ML estimates for possibly hypothetical materials.

Calculations on the crystalline Hf3La/amorphous HfSiO4 interface with ML-r2SCAN (remark: a learned potential made the glass; this method failed a lab check) yield a metal gate effective work function of 3.72 eV.
Calculations on crystalline PtW on amorphous HfO2 with ML-r2SCAN (remark: a learned potential made the glass; this method failed a lab check) yield a metal gate effective work function of 4.50 eV.
With ML-r2SCAN, we obtain for CaNi4P3 (P4/mmm) a plasma energy ħω_p of 4.69 eV.
Calculations on the (100) surface of ScSiO (P4/nmm) with ML-r2SCAN yield a vacuum work function of 3.59 eV.
Calculations on amorphous W38B22P40 (at.%) with ML-r2SCAN (remark: a learned potential made the glass) yield an energy of formation of 0.00 eV/atom.
Calculations on Ca3Ga2Ge3 (Cmcm) with ML-r2SCAN yield a plasma energy ħω_p of 2.36 eV.
With ML-r2SCAN, we obtain for Fe6Rh7Ga (R-3) an estimated band gap of 0.00 eV.
With ML-r2SCAN, we obtain for BaSeIrO6 (P-31c) a bulk elastic modulus of 105 GPa.